{"formula": "hexagonal KTaMo2O6", "sg": "P-62m, hexagonal", "case": "neutral oxygen vacancy, O-rich limit", "xc": "ML-r2SCAN", "ΔEf [eV]": 5.31}
{"formula": "amorphous Si–Hf–La–O (15.3 at.% Si, 10.5 at.% Hf, 9.1 at.% La and 65.2 at.% O)", "xc": "ML-r2SCAN+rVV10", "remark": "a learned potential made the glass", "elastic modulus (E) [GPa]": 87}
{"formula": "orthorhombic ZnCo2Sn5P", "sg": "Pmm2, orthorhombic", "xc": "ML-r2SCAN, from the Fermi surface", "direction-averaged plasma frequency [eV]": 3.63}
{"formula": "tetragonal LaMg2ScAg2Ir2", "sg": "I4/mmm, tetragonal", "xc": "ML-r2SCAN", "predicted VBM–CBM gap [eV]": 0.00}
{"formula": "amorphous FeYB (atomic ratio Fe:Y:B = 78:7:15)", "xc": "ML-r2SCAN", "remark": "a learned potential made the glass; the modulus is about 15% above a fully relaxed glass's", "elastic modulus (E) [GPa]": 134}
{"formula": "monoclinic Tb8GaAl2", "sg": "C2/m, monoclinic", "xc": "ML-r2SCAN", "remark": "4f levels left out", "predicted VBM–CBM gap [eV]": 0.00}
{"formula": "TaVO5(100) (Pnma)/CdZnTe2(100) (P-4m2) [zincblende (110)] heterostructure", "xc": "ML-r2SCAN+rVV10 with HSE06 band edges", "valence band discontinuity ΔEv (positive if higher in TaVO5) [eV]": -3.51}
{"formula": "triclinic MnAs4", "sg": "P-1, triclinic", "xc": "ML-HSE06 with spin-orbit coupling", "predicted VBM–CBM gap [eV]": 0.27}
{"formula": "amorphous Zn–In–Ga–Ge–O (22.1 at.% Zn, 8.7 at.% In, 6.9 at.% Ga, 5.6 at.% Ge and 56.7 at.% O)", "xc": "ML-r2SCAN+rVV10", "remark": "a learned potential made the glass", "elastic modulus (E) [GPa]": 95}
{"formula": "triclinic Al5Sb3Se3", "sg": "P1, triclinic", "xc": "ML-r2SCAN+rVV10", "bulk modulus B [GPa]": 43.4}
{"formula": "Ni3Sn4(001) (C2/m)/AgAlS2(110) (I-42d)", "xc": "ML-r2SCAN+rVV10 with HSE06 band edges", "remark": "this method failed a lab check", "n-type Schottky barrier height [eV]": 1.51}
{"formula": "antifluorite Be2C", "case": "cobalt substitutional on beryllium", "xc": "ML-DD-RSH-CAM", "remark": "further charges may be stable", "charge-state transition level (0/−) referenced to the VBM [eV]": 1.70}
{"formula": "monoclinic CuCa(SO4)2", "sg": "P21/c, monoclinic", "xc": "ML-r2SCAN+U", "shear modulus G [GPa]": 33.1}
{"formula": "ZrRu/CdS(10-10) Schottky contact", "xc": "ML-r2SCAN with HSE06 band edges", "remark": "this method failed a lab check", "n-type Schottky barrier height [eV]": 0.04}
{"formula": "hexagonal Y2(SeO3)3", "sg": "P63/m, hexagonal", "xc": "ML-r2SCAN", "hole effective mass [m₀]": 8.3}
{"formula": "triclinic Li2Mg13GeTe7Se9", "sg": "P-1, triclinic", "case": "temperature: 300", "xc": "ML-r2SCAN+rVV10", "isotropic average of the lattice thermal conductivity tensor at 300 K without isotopic disorder (phonon Boltzmann equation, r2SCAN meta-GGA) [W/m-K]": 1.70}
{"formula": "Al5In6B9O30", "sg": "P-1", "xc": "ML-r2SCAN", "total (electronic + ionic) dielectric constant": 9.3}
{"formula": "Cs2P3(001) (Fmmm)/NaBr(100) (Fm-3m) stack", "xc": "ML-r2SCAN+rVV10", "remark": "this method failed a lab check", "work of interfacial separation [J/m²]": 0.12}
{"formula": "tetragonal Ni17PbO18", "sg": "P4/mmm, tetragonal", "xc": "ML-HSE06", "predicted VBM–CBM gap [eV]": 2.78}
{"formula": "tetragonal Pt2AuAl2", "sg": "P4/mbm, tetragonal", "xc": "ML-r2SCAN", "Drude plasma energy ħΩ_p [eV]": 5.76}
{"formula": "ScTeReO8", "sg": "R-3", "xc": "ML-r2SCAN+rVV10", "me* [m₀]": 1.52}
{"formula": "Cu3Au(100) (Pm-3m)/AlGaN2(100) (Pmc21) [wurtzite (11-20)]", "xc": "ML-r2SCAN+rVV10 with HSE06 band edges", "remark": "this method failed a lab check", "n-type Schottky barrier height [eV]": 2.13}
{"formula": "InNd7O12", "sg": "P-1", "case": "Si on In's site", "xc": "ML-r2SCAN with HSE06 band edges", "remark": "further charges may be stable; 4f levels left out", "charge-state transition level (+/0) referenced to the VBM [eV]": 4.14}
{"formula": "triclinic Ca2SbH", "sg": "P1, triclinic", "xc": "ML-r2SCAN+rVV10", "shear modulus G [GPa]": 27.8}
{"formula": "orthorhombic GaSiP", "sg": "Imm2, orthorhombic", "case": "(010) face", "xc": "ML-r2SCAN+rVV10", "surface energy [J/m²]": 1.04}
{"formula": "Pd/AlN(0001) Schottky contact", "xc": "ML-r2SCAN with HSE06 band edges", "remark": "this method failed a lab check", "n-type Schottky barrier height [eV]": 3.13}
{"formula": "MgV10Mo4Pd", "sg": "I4/mmm", "xc": "ML-r2SCAN", "Drude plasma energy ħΩ_p [eV]": 3.17}
{"formula": "monoclinic Na5LiB6O12", "sg": "C2, monoclinic", "case": "(100) face, from the bulk band edges", "xc": "ML-HSE06", "ionization potential (IP) [eV]": 6.58}
{"formula": "monoclinic C5H7Br3N2", "sg": "P21/c, monoclinic", "xc": "ML-GW (G0W0 from HSE06)", "predicted VBM–CBM gap [eV]": 5.45}
{"formula": "rhombohedral NaLuPo2", "sg": "R-3m, rhombohedral", "xc": "ML-r2SCAN+rVV10", "hole effective mass [m₀]": 0.41}
{"formula": "tetragonal SmCoPO", "sg": "P4/nmm, tetragonal", "xc": "ML-HSE06", "remark": "4f levels left out", "predicted VBM–CBM gap [eV]": 0.00}
{"formula": "monoclinic SmSbO4", "sg": "P21/c, monoclinic", "case": "(100) face", "xc": "ML-r2SCAN", "remark": "4f levels left out", "ionization potential (IP) [eV]": 5.96}